At the ML-DFT-r2SCAN level, tetragonal Y2Ir4EuGe4 [I-42m] shows a vibrational Helmholtz free energy at 200 K of 0.4 meV/atom.